Approximate values from a learned model for possibly hypothetical materials:

ML-r²SCAN gives a neutral nitrogen vacancy (V_N) in NiMo₆N₆ (Amm2, No. 38) (N-rich) an unrelaxed formation energy E_f of 1.83 eV.
ML-r2SCAN+rVV10 gives Co₂H₁₃Rh₆NO₂ (P2₁, No. 4) an elastic constant C44 of 49.8 GPa.
ML-r2SCAN+U+rVV10 shifted to the HSE06 gap gives CaCoCl₄ (I4₁/a, No. 88) an ordinary refractive index at 589 nm of 1.81.
ML-DD-r2SCANH with spin-orbit coupling gives SrCu₂Te₂ (Pnma, No. 62) an offset of the lowest direct gap above the band gap computed with DD-r²SCANH of 0.006 eV.
ML-r2SCAN shifted to the HSE06 gap gives BaH₆F₈ (P6̄2c, No. 190) an estimated absorption threshold measured from the band-gap energy of 0.210 eV.
ML-r2SCAN+U gives MnY2O5 (C2/c) an elastic constant C44 of 83.4 GPa.
ML-r²SCAN predicts that PbPdSe (P2₁3, No. 198) has a ħω of the lowest plasmon of 15.9 eV.
ML-r2SCAN+rVV10 gives the (101) LaSbSe surface (Pnma, No. 62) an isotropic part of the surface stress tensor (positive for tension) of 0.69 N/m.
ML-r²SCAN predicts that Ta₃Fe₈NiIr₂₁Rh₃ (P4/nmm, No. 129) has a volume-normalized absorption cross section of a small nanosphere in water (400–700 nm) of 8.39 μm²/μm³.
ML-r2SCAN+SOC gives C6Na2Ag2Cl2O4 (P43) a spin splitting of the conduction band of 0.0 meV.
ML-r2SCAN+SOC gives K2MgF4 (I4/mmm) a spin splitting of the conduction band of 0.0 meV.
ML-r2SCAN+U+rVV10 shifted to the HSE06 gap gives LiFeBr4 (I-4) a 589 nm absorption coefficient due to k-conserving transitions of 0.0 per μm.
ML-r²SCAN predicts that La₇Y₂InNiAu₂ (P4/mmm, No. 123) has an interband ε2 at 0.5 eV of 80.
ML-r²SCAN predicts that BaPd₃In₂ (P6/mmm, No. 191) has a bulk modulus −V(∂P/∂V) of 85 GPa.
ML-r2SCAN+SOC predicts that K₂CsSbCl₆ (R3, No. 146) has a spin splitting of the conduction band of 27.2 meV.
ML-r²SCAN gives La₃ThSi₈Ag₄As₄ (Amm2, No. 38) an average acoustic velocity of 2.95 km/s.